Estimates for ideal, clean interfaces

[surrogate r2SCAN+rVV10] Pnma LaFeO3(100) covered by Fm-3m NaCl(110): work of separation W_sep = 0.97 J/m^2
[surrogate r2SCAN+rVV10] P-4m2 Ga2AsP(100) [zincblende (110)] covered by Cmcm NiB(111) (remark: this method failed a lab check: work of separation): work of separation W_sep = 1.41 J/m^2
[surrogate r2SCAN+rVV10] R-3m CdCl2(0001) on P4/nmm BiOCl(001): work of separation W_sep = 0.16 J/m^2
[surrogate r2SCAN+rVV10] P-3m1 BaMg2Bi2(0001) covered by R-3m RbSmSe2(0001): work of separation W_sep = 0.26 J/m^2
[surrogate r2SCAN+rVV10] P6_3/mmc MoTe2(0001) covered by Cmce LaOS(201): work of separation W_sep = 0.35 J/m^2
[surrogate r2SCAN+rVV10] C2/m Nb2Se(001) covered by Im-3m Fe(110): work of separation W_sep = 2.42 J/m^2
[surrogate r2SCAN+rVV10] R-3 Mo3Te4(10-11) on Fm-3m CdO(100) (remark: this method failed a lab check: work of separation): work of separation W_sep = 0.56 J/m^2
[surrogate r2SCAN+rVV10] Pm-3m Ti3AlN(110) covered by P6_3/mmc Ru2B3(10-10): work of separation W_sep = 5.6 J/m^2